# Neural-network predictions for known or invented materials

With ML-r2SCAN+rVV10, we obtain for LaNi₂(110) grown on lanthanum nitride (100) (remark: this method failed a lab check) a work of interfacial separation of 1.95 J/m^2.

Calculations on dimolybdenum nitride (100) grown on niobium diantimonide (201̄) with ML-r2SCAN+rVV10 (remark: this method failed a lab check) yield a work of interfacial separation of 2.21 J/m^2.

Calculations on cobalt monosilicide (111) grown on rubidium oxide (111) with ML-r2SCAN+rVV10 (remark: this method failed a lab check) yield a work of interfacial separation of 0.98 J/m^2.

With ML-r2SCAN+rVV10, we obtain for silica(100) [I4̄2d] grown on rubidium pentasulfide (001) (remark: this method failed a lab check) a work of interfacial separation of 1.16 J/m^2.

With ML-r2SCAN+rVV10, we obtain for cesium chloride (100) grown on tetragonal barium titanate (110), fit 2 (remark: this method failed a lab check) a work of interfacial separation of 0.61 J/m^2.

With ML-r2SCAN+rVV10, we obtain for bismuth(0001) grown on titanium nitride (100) (remark: this method failed a lab check) a work of interfacial separation of 0.65 J/m^2.

With ML-r2SCAN+rVV10, we obtain for ditungsten carbide (101) grown on Sr₃Sn₂O₇(100), fit 2 (remark: this method failed a lab check) a work of interfacial separation of 1.72 J/m^2.

Calculations on cadmium diarsenide (100) grown on KNdS₂(101̄4) with ML-r2SCAN+rVV10 (remark: this method failed a lab check) yield a work of interfacial separation of 0.52 J/m^2.

Calculations on I4/mmm Pr2O2Te(102) on Fm-3m ZrB12(100) with ML-r2SCAN+rVV10 (remark: this method failed a lab check) yield a work of interfacial separation of 1.59 J/m^2.

Calculations on iron diphosphide (010) grown on germanium(110) with ML-r2SCAN+rVV10 (remark: this method failed a lab check) yield a work of interfacial separation of 1.85 J/m^2.

Calculations on magnesium(0001) grown on ruthenium(0001), fit 2 with ML-r2SCAN+rVV10 (remark: this method failed a lab check) yield a work of interfacial separation of 3.07 J/m^2.

Calculations on C2/m Ni3Sn4(001) on Im-3m W(110), fit 2 with ML-r2SCAN+rVV10 (remark: this method failed a lab check) yield a work of interfacial separation of 3.48 J/m^2.

With ML-r2SCAN+rVV10, we obtain for Im-3m V(110) on P63/mmc V2GaC(0001), fit 2 (remark: this method failed a lab check) a work of interfacial separation of 5.81 J/m^2.

With ML-r2SCAN+rVV10, we obtain for Sr₂Nb₅O₉(001) grown on bismuth oxyselenide (103) (remark: this method failed a lab check) a work of interfacial separation of 1.44 J/m^2.

With ML-r2SCAN+rVV10, we obtain for Fm-3m Rh(110) on P-4m2 AlGaAs2(112) [zincblende (110)] (remark: this method failed a lab check) a work of interfacial separation of 3.44 J/m^2.

With ML-r2SCAN+rVV10, we obtain for TiAlN₂(001) [rock salt (100)] grown on hafnium trisulfide (001) (remark: this method failed a lab check) a work of interfacial separation of 1.57 J/m^2.

Calculations on P6/mmm LaGa2(0001) on Pm-3m LaZn(110) with ML-r2SCAN+rVV10 (remark: this method failed a lab check) yield a work of interfacial separation of 2.51 J/m^2.

Calculations on lanthanum monosulfide (100) grown on titanium trialuminide (112) with ML-r2SCAN+rVV10 (remark: this method failed a lab check) yield a work of interfacial separation of 1.42 J/m^2.

Calculations on gallium telluride (201̄) grown on LaPt₂(111) with ML-r2SCAN+rVV10 (remark: this method failed a lab check) yield a work of interfacial separation of 1.46 J/m^2.

Calculations on Ag₃Sn(001) grown on bismuth disulfide (101̄) with ML-r2SCAN+rVV10 (remark: this method failed a lab check) yield a work of interfacial separation of 0.85 J/m^2.

With ML-r2SCAN+rVV10, we obtain for tetragonal barium titanate (100) grown on aluminum arsenide (100) (remark: this method failed a lab check) a work of interfacial separation of 1.79 J/m^2.

Calculations on rhombohedral alumina(011̄2) grown on rubidium fluoride (100) with ML-r2SCAN+rVV10 (remark: this method failed a lab check) yield a work of interfacial separation of 0.99 J/m^2.

Calculations on strontium fluoride (110) grown on titanium disilicide (111) [Fddd] with ML-r2SCAN+rVV10 (remark: this method failed a lab check) yield a work of interfacial separation of 0.53 J/m^2.

With ML-r2SCAN+rVV10, we obtain for Fm-3m Rh(110) on Pnma SrTa2O6(100) (remark: this method failed a lab check) a work of interfacial separation of 1.39 J/m^2.

Calculations on strontium titanate (100) grown on Ba₅Nb₄O₁₅(0001) with ML-r2SCAN+rVV10 (remark: this method failed a lab check) yield a work of interfacial separation of 1.23 J/m^2.

Calculations on iron(110) grown on barium oxide (100) with ML-r2SCAN+rVV10 (remark: this method failed a lab check) yield a work of interfacial separation of 1.03 J/m^2.

With ML-r2SCAN+rVV10, we obtain for Ti₆O(0001) grown on NaMgAs(001) (remark: this method failed a lab check) a work of interfacial separation of 0.96 J/m^2.

With ML-r2SCAN+rVV10, we obtain for neodymium monotelluride (100) grown on beryllium carbide (111) (remark: this method failed a lab check) a work of interfacial separation of 0.55 J/m^2.

Calculations on R-3m Sr3P2O8(01-12) on I4/m Ba2CaWO6(110) with ML-r2SCAN+rVV10 (remark: this method failed a lab check) yield a work of interfacial separation of 1.16 J/m^2.

With ML-r2SCAN+rVV10, we obtain for nickel disilicide (111) grown on barium peroxide (110) (remark: this method failed a lab check) a work of interfacial separation of 1.48 J/m^2.

Calculations on calcium hydride iodide (001) grown on rhombohedral molybdenum disulfide (0001), fit 2 with ML-r2SCAN+rVV10 (remark: this method failed a lab check) yield a work of interfacial separation of 0.23 J/m^2.

Calculations on MgPSe₃(0001) grown on SrMg₂N₂(0001) with ML-r2SCAN+rVV10 (remark: this method failed a lab check) yield a work of interfacial separation of 0.42 J/m^2.